Surrogate-model predictions

formula & method & remark & result \\
\hline
Cu3Au (111) in contact with wurtzite-structured GaN (11−20) & ML-r2SCAN+rVV10 & this method failed its lab check & work of separation (WoS) 1.6 J m⁻² \\
Ir(111) on Al-ended AlB2(0001) (aluminium diboride structure) & ML-r2SCAN+rVV10 & this method has passed no lab check, and failed one on pairs that react & work of separation (WoS) 5.1 J m⁻² \\
InSb (100) with a bcc W (110) overlayer & ML-r2SCAN+rVV10 & this method failed a lab check: work of separation & work of interfacial separation 2.6 J m⁻² \\
Pd3Te2 (010) with a Ba3SnO (100) overlayer & ML-r2SCAN+rVV10 & - & work of interfacial separation 1.8 J m⁻² \\